Learned estimates of DFT results for possibly hypothetical materials

We ran ML-r2SCAN+rVV10 on Ti7Cd2Al2C4 (P-3m1) and found that its estimated band gap is 0.00 eV. When Co19Ge12 (C2) is calculated with ML-r2SCAN, the estimated band gap is 0.00 eV. When Y2H4Se (Cmc2_1) is calculated with ML-r2SCAN, the estimated band gap is 1.57 eV. When (BrOF2)(AsF6) (Pna2_1) is calculated with ML-r2SCAN+rVV10, the estimated band gap is 3.89 eV. We ran ML-r2SCAN+D4 on Al6Ru5Pt3S (I4) and found that its estimated band gap is 0.00 eV. We ran ML-r2SCAN on V5Re4Rh (P4/mmm) and found that its estimated band gap is 0.00 eV. When Ti6NbBi2 (P-62m) is calculated with ML-r2SCAN, the estimated band gap is 0.00 eV. When CuPd2Pt3 (P4/mmm) is calculated with ML-r2SCAN, the estimated band gap is 0.00 eV.